CuNi3Ag4Bi4Sb12 (P2, #3) was studied in ML-DFT (r2SCAN), where its plasma energy equals 3.40 eV. Within ML-DFT (r2SCAN), K4Sb3Mo4PO24 (P3, #143) is found to have a heat of formation of -2.03 eV per atom. amorphous B2O3-SiO2-P2O5 (molar ratio 42.7:38.7:18.5) was studied in ML-DFT (r2SCAN) (remark: a learned potential made the glass), where its static relative permittivity equals 3.94. Within ML-DFT (r2SCAN), Ca5NbN5 (Cm, #8) is found to have an electronic dielectric permittivity εel (r2SCAN meta-GGA) of 5.63. Within ML-HSE06 with spin–orbit coupling, the Si/In0.3125Ga0.6875As interface, coherently strained to (110)-oriented GaAs0.625Sb0.375 (remark: this method failed a lab check) is found to have a VBO (first layer relative to the second layer) of 0.01 eV. Li replacing Zn (Li_{Zn}) in K2ZnSiSe4 (Fddd, #70) was studied in ML-r²SCAN+rVV10 with HSE06 band edges (remark: further charges may be stable), where its acceptor ionization energy (0/−1) equals 0.76 eV. Within ML-DFT (r2SCAN), platinum dissolved at low concentration in ruthenium (Ru) (P6_3/mmc, #194) is found to have an impurity solution energy relative to its pure element of 0.10 eV. Within ML-HSE06 with spin–orbit coupling, the In0.375Al0.625As0.9375Sb0.0625/Al0.9375Ga0.0625As0.8125P0.1875 interface, coherently strained to (001)-oriented InP (remark: this method failed a lab check) is found to have a VBO (first layer relative to the second layer) of 0.18 eV. Within ML-HSE06 on a learned potential's paths, V_{B} migration in AlSb(BO3)2 (P2_1, #4) (ion charge: 2, path: the easiest) is found to have a migration energy ΔEm of 1.98 eV. Li2In2GeO6 (Cc, #9) was studied in ML-DFT (r2SCAN) (remark: without LO-TO splitting), where its ω_max(Γ) equals 761 cm^-1. Within ML-r²SCAN with hybrid band edges, the a-Al0.7Sc0.3O1.29N0.14–SiGe interface (remark: a learned potential made the glass; this method failed a lab check) is found to have a conduction band offset (barrier for electrons) of 2.07 eV. Within ML-HSE06 with spin–orbit coupling, the CdSe0.3125Te0.6875/MgSe0.4375Te0.5625 interface, coherently strained to (001)-oriented ZnTe (remark: this method failed a lab check) is found to have a VBO (first layer relative to the second layer) of 0.78 eV.